K2MgH4(001) [I4/mmm] on top of GdGaO3(110) [Pnma] | ML-r2SCAN+rVV10 with HSE06 band edges (remark: 4f levels left out) | ΔEv (K2MgH4 relative to GdGaO3) 1.74 eV
Pnna SnWO4(010) on I-42d CuAlS2(101) | ML-r2SCAN+rVV10 with HSE06 band edges | ΔEv (SnWO4 relative to CuAlS2) -0.21 eV
LiBr(100) [Fm-3m] on top of LiC(101) [Immm] | ML-r2SCAN+rVV10 with HSE06 band edges | ΔEv (LiBr relative to LiC) 0.03 eV
Al2Ge2O7(110) [C2/c] on top of GdScO3(001) [Pnma] | ML-r2SCAN+rVV10 with HSE06 band edges (remark: 4f levels left out) | ΔEv (Al2Ge2O7 relative to GdScO3) -1.12 eV
Cr2O3(01-12) [R-3c] on top of Ge(111) [Fd-3m] | ML-r2SCAN+rVV10 with HSE06 band edges | ΔEv (Cr2O3 relative to Ge) -2.78 eV
MgTe(10-10) [P63mc] on top of TiO2(100) [P42/mnm] | ML-r2SCAN+rVV10 with HSE06 band edges | ΔEv (MgTe relative to TiO2) 2.43 eV
BAs(110) [F-43m] on top of KHoS2(10-14) [R-3m] | ML-r2SCAN+rVV10 with HSE06 band edges (remark: 4f levels left out) | ΔEv (BAs relative to KHoS2) 1.16 eV
ZrCoBi(110) [F-43m] on top of BaSnO3(100) [Pm-3m] | ML-r2SCAN+rVV10 with HSE06 band edges | ΔEv (ZrCoBi relative to BaSnO3) 2.75 eV